Estimated by a model fitted to DFT

ML-estimated HSE run on 4H-silicon carbide [P63mc], Si antisite on the C site complexed with a C vacancy finished: association energy (positive = bound) for (Si(C)-V(C))²⁻ formed from Si(C)⁰ + V(C)²⁻ = 1.37 eV
ML-HSE run on alpha-quartz silica [P3221], O vacancy complexed with a Fe interstitial finished: association energy (positive = bound) for (V(O)-Fe(i))⁰ formed from V(O)⁰ + Fe(i)⁰ = 0.63 eV
estimated HSE run on magnesium oxide [Fm-3m], Cd substituting for Mg complexed with Mn substituting for Mg finished: association energy (positive = bound) for (Cd(Mg)-Mn(Mg))⁻ formed from Cd(Mg)⁰ + Mn(Mg)⁻ = 0.23 eV
ML-estimated HSE run on monoclinic HfO2 [P21/c], Nb on Hf's site next to Se on O's site finished: association energy (positive = bound) for (Nb(Hf)-Se(O))³⁺ formed from Nb(Hf)⁺ + Se(O)²⁺ = -0.22 eV